Estimated by a model fitted to DFT

Within surrogate r2SCAN+rVV10, HfRu(110) [Pm-3m] on Cr5B3(101) [I4/mcm] is found to have a W_sep of 4.85 J/m2. V3Si(110) [Pm-3n] on TiIr3(110) [Pm-3m] was studied in surrogate r2SCAN+rVV10, where its W_sep equals 7.08 J/m2. CrB(010) [Cmcm] on YSi2(11-20) [P6/mmm] was studied in surrogate r2SCAN+rVV10, where its W_sep equals 3.38 J/m2. Within surrogate r2SCAN+rVV10, Fm-3m Al(110) on Fm-3m Li2Te(111) (remark: this method failed a lab check: work of separation) is found to have a W_sep of 0.45 J/m2. TiSe(10-10) [P6_3/mmc] on Rb2Se(111) [Fm-3m] was studied in surrogate r2SCAN+rVV10 (remark: this method failed a lab check: work of separation), where its W_sep equals 0.17 J/m2. Within surrogate r2SCAN+rVV10, P63/mmc Cr2AlC(10-10) on P21/c As2S3(010) (remark: this method failed a lab check: work of separation) is found to have a W_sep of 1.07 J/m2. Within surrogate r2SCAN+rVV10, PrHg(111) [Pm-3m] on HgIn(01-12) [R-3m] is found to have a W_sep of 1.87 J/m2. Within surrogate r2SCAN+rVV10, Rb2PtCl6(111) [Fm-3m] on LaOF(101) [P4/nmm] is found to have a W_sep of 0.5 J/m2.